Output of a DFT surrogate for real and hypothetical materials.

Q: What does ML-HSE06 give for SrSbF7 (P-1)?
A: The estimated band gap is 6.32 eV.

Q: What does ML-HSE06 on a learned potential's paths give for V_{K} migration in KGaP₄O₁₂ (C2/m) (ion charge: 3, path: the easiest)?
A: The migration barrier is 1.06 eV.